ML-r²SCAN+D3 predicts that a-As₂₄Te₁₂S₆₄ (at.%) (remark: a learned potential made the glass) has an E_form of 0.02 eV atom⁻¹.
ML-r²SCAN gives amorphous Sr64Sb31La5 oxynitride with 8% N (remark: a learned potential made the glass) an E_form of -2.52 eV atom⁻¹.
ML-r²SCAN+D3 predicts that amorphous Ge33S52Se15 (remark: a learned potential made the glass) has an E_form of -0.24 eV atom⁻¹.
ML-r²SCAN+D3 gives a-Ge₃₃Sb₁₁Se₅₆ (at.%) (remark: a learned potential made the glass) an E_form of -0.16 eV atom⁻¹.
ML-r²SCAN gives a-Si₀.₇₉Al₀.₁₅Ta₀.₀₆O₁.₁₉N₀.₅₁ (remark: a learned potential made the glass) an E_form of -2.28 eV atom⁻¹.
ML-r²SCAN predicts that amorphous Ge51Al49 oxide (remark: a learned potential made the glass) has an E_form of -2.56 eV atom⁻¹.
ML-r²SCAN predicts that amorphous Si74Mg14Y12 oxynitride with 37% N (remark: a learned potential made the glass) has an E_form of -2.26 eV atom⁻¹.
ML-r²SCAN+D3 predicts that amorphous Ga19Se81 (remark: a learned potential made the glass) has an E_form of -0.20 eV atom⁻¹.
ML-r²SCAN+D3 predicts that a-Si₃₈Sb₆Se₅₆ (at.%) (remark: a learned potential made the glass) has an E_form of -0.29 eV atom⁻¹.
ML-r²SCAN predicts that a-(Y₂O₃)₀.₃₃₁(Ta₂O₅)₀.₂₄₄(SiO₂)₀.₄₂₅ (remark: a learned potential made the glass) has an E_form of -3.29 eV atom⁻¹.
ML-r²SCAN+D3 predicts that a-Ge₃₁Sb₁₈Te₄₅Se₆ (at.%) (remark: a learned potential made the glass) has an E_form of 0.02 eV atom⁻¹.
ML-r²SCAN+D3 predicts that a-Ga₉Ge₁₀Si₁₂As₃₈Te₃₁ (at.%) (remark: a learned potential made the glass) has an E_form of -0.01 eV atom⁻¹.
ML-r²SCAN+D3 gives a-Si₁₈As₉S₇₃ (at.%) (remark: a learned potential made the glass) an E_form of -0.34 eV atom⁻¹.
ML-r²SCAN+D3 predicts that amorphous As36Si10Se44Te10 (remark: a learned potential made the glass) has an E_form of -0.09 eV atom⁻¹.
ML-r²SCAN+D3 gives a-Si₁₁As₂₆Te₅₂Se₁₁ (at.%) (remark: a learned potential made the glass) an E_form of 0.04 eV atom⁻¹.
ML-r²SCAN+D3 gives a-Mn₃Ge₃₈Si₁₄S₄₅ (at.%) (remark: a learned potential made the glass) an E_form of -0.27 eV atom⁻¹.
ML-r²SCAN predicts that a-(Sc₂O₃)₀.₂₅₈(SiO₂)₀.₄₇₈(MgO)₀.₂₆₄ (remark: a learned potential made the glass) has an E_form of -3.23 eV atom⁻¹.
ML-r²SCAN predicts that a-TeO₁.₃₈₁N₀.₄₁₃ (remark: a learned potential made the glass) has an E_form of -1.18 eV atom⁻¹.
ML-r²SCAN+D3 gives amorphous S27Ge5Se68 (remark: a learned potential made the glass) an E_form of 0.04 eV atom⁻¹.
ML-r²SCAN+D3 predicts that a-Ga₇Ge₄Se₈₉ (at.%) (remark: a learned potential made the glass) has an E_form of -0.05 eV atom⁻¹.
ML-r²SCAN+D3 predicts that a-Ge₁₄As₁₆Te₃₀Se₄₀ (at.%) (remark: a learned potential made the glass) has an E_form of -0.02 eV atom⁻¹.
ML-r²SCAN+D3 gives a-Ge₃₄Si₇Se₅₉ (at.%) (remark: a learned potential made the glass) an E_form of -0.22 eV atom⁻¹.
ML-r²SCAN gives a-(SiO₂)₀.₈₇₂(SrO)₀.₁₀₃(Y₂O₃)₀.₀₂₆ (remark: a learned potential made the glass) an E_form of -3.00 eV atom⁻¹.
ML-r²SCAN predicts that a-Y₀.₆₇Si₀.₂₉Ta₀.₀₄O₀.₉₅₁N₀.₄₉ (remark: a learned potential made the glass) has an E_form of -2.80 eV atom⁻¹.